Ba7Zn2Bi6O18 (space group R-3c); ML-DFT-r2SCAN; pressure coefficient of the band gap dE_g/dP -38 meV/GPa